Surrogate-model predictions

At the ML-estimated r²SCAN+rVV10 level, the Ti₂AlC(0001) [P6₃/mmc]/AlSb(111)B [F-43m] interface (remark: this method failed a lab check: work of separation) shows a work of separation of 3.28 J/m².
At the ML-estimated r²SCAN+rVV10 level, the In(001) [I4/mmm]/YNiSb(100) [F-43m] interface (remark: this method failed a lab check: work of separation) shows a work of separation of 1.67 J/m².